Compound; Theory; Remark; Estimated Tauc gap [eV]
glassy silicon magnesium niobium oxide (Si0.65Mg0.24Nb0.11O1.815); ML-r²SCAN with HSE06's shift; "a learned potential made the glass; this method failed a lab check"; 4.80